Approximate values from a learned model for known or invented materials (not calculations):

compound  functional  remark  ΔE_form [eV atom⁻¹]
amorphous Ag7As47S46  ML-r²SCAN+rVV10  a learned potential made the glass  0.00
amorphous Si37H63 at 1.643 g/cm³  ML-r²SCAN+rVV10  a learned potential made the glass  0.04